ML-HSE06 gives interstitial O in BeHPO4·H2O (P1) (remark: further charges may be stable) a charge-state transition level (0/+) referenced to the VBM of 1.75 eV. ML-HSE06 predicts that ThSiO4 (R-3c) (remark: without LO-TO splitting) has a top zone-centre optical mode of 936 cm-1.